Estimated by a model fitted to DFT

We ran ML-r²SCAN+rVV10 on I-4 Cu2ZnGeTe4(001) on Fd-3m Si(100) and found that its interface separation energy is 1.5 J/m2.

When P63/mmc Sr(10-11) on P63/mmc BaAgP(0001) is calculated with ML-r²SCAN+rVV10 (remark: this method failed a lab check: work of separation), the interface separation energy is 1 J/m2.

We ran ML-r²SCAN+rVV10 on P6₃mc ZnO (0001)A with a C2 Ni₅Ge₃ (110) overlayer (remark: this method failed a lab check: work of separation) and found that its interface separation energy is 2.4 J/m2.

We ran ML-r²SCAN+rVV10 on Fm-3m Pb (100) with an I4/mmm WSi₂ (101) overlayer and found that its interface separation energy is 1.5 J/m2.

When R-3m MgCN₂ (01-12) with a Pmn2₁ Cu₃PSe₄ (110) overlayer is calculated with ML-r²SCAN+rVV10, the interface separation energy is 0.3 J/m2.

When P3₁21 BaZnO₂ (01-12) with an I-42m Cu₂CdSiTe₄ (001) overlayer is calculated with ML-r²SCAN+rVV10, the interface separation energy is 0.9 J/m2.

We ran ML-r²SCAN+rVV10 on P63/mmc NiSb(0001) on Pm-3m SrTl(100) and found that its interface separation energy is 2.3 J/m2.

When F-43m InAs (110) with a Pm-3m TiRu (110) overlayer is calculated with ML-r²SCAN+rVV10 (remark: this method failed a lab check: work of separation), the interface separation energy is 2.5 J/m2.

When Pnnm FeAs2(010) on R-3m SrCN2(01-12) is calculated with ML-r²SCAN+rVV10, the interface separation energy is 0.3 J/m2.

When P6₂22 TaGe₂ (0001) with a P6₄22 TaSi₂ (0001) overlayer is calculated with ML-r²SCAN+rVV10, the interface separation energy is 4.7 J/m2.

When I-42d ZnSnP2(100) on Amm2 BaTiO3(100) is calculated with ML-r²SCAN+rVV10, the interface separation energy is 0.6 J/m2.

We ran ML-r²SCAN+rVV10 on R-3m CaUO₄ (01-12) with an Imm2 Cu₂SnTe₃ (101) overlayer (remark: this method failed a lab check: work of separation) and found that its interface separation energy is 0.7 J/m2.